The following values are all machine-learning estimates of the named functional's results, rather than calculations or measurements. Some random noise has been added.

Our estimated HSE estimate of the Eb (isolated defects minus complex) for neutral defects for the Ag_i-Na_i complex in 2H-tungsten diselenide (P6_3/mmc) is 0.6 eV.
Estimated E_bind for neutral pair from neutral constituents (positive if bound) for an Au–Mn defect pair (Au_Ga–Mnᵢ) in beta-Ga₂O₃ (C2/m, monoclinic) (estimated HSE): about 4.6 eV.
If you need the association energy (isolated defects minus complex) for neutral defects for a Co_i-Cl_i pair in α-quartz germanium(IV) oxide (P3121), estimated HSE gives 4.7 eV.
Estimated pair binding energy (energy of the isolated neutral defects minus that of the neutral pair) for one platinum atom in place of a host Mo atom directly beside the O_Se substitutional defect in 1L MoSe2 (estimated HSE): 0.5 eV.
Evaluating the binding energy (positive if they attract) (between neutral defects) for a nearest-neighbor Coᵢ–Mn(La) pair in hexagonal lanthanum(III) oxide with estimated HSE gives about 2.2 eV.
